These calculated values have been blurred a little, so none is exact.

When a nitrogen–boron divacancy in h-BN (remark: the host may rearrange around v_B–v_N(-2)) is treated with approximate HSE, the (-1/-2) defect level below the bottom of the conduction band is 1.38 eV.
The (+1/0) defect level above the top of the valence band obtained with approximate r²SCAN for a H interstitial defect paired with a N-on-O antisite defect in sinoite (Si2N2O) is -1.6 eV.
For a system consisting of a Sr vacancy paired with a substitutional Na impurity at the Sr site in tetragonal SrTiO3 (remark: sensitive to the host's soft mode; the perfect host can distort, which the reference lacks; the host may rearrange around Na_Sr–v_Sr(0); the host may rearrange around v_Sr(0)), the approximate HSE E_b (neutral pair from neutral constituents, positive means attraction) is 0.50 eV.
Applied to KNiF3(110) (Pm-3m) with a PtSi(101) (Pnma) overlayer (remark: this method failed a lab check: work of separation), approximate r2SCAN+rVV10 gives the ideal work of separation as 0.00 J m-2.
